Approximate values from a learned model for materials that may not exist (not calculations)

- Ba3La2H2O5 [No. 44]: ML-r2SCAN meta-GGA electron m* (∥ c) 1.56 m₀
- IrPSeS3 [No. 12]: ML-r2SCAN+rVV10 electron m* (∥ c) 1.15 m₀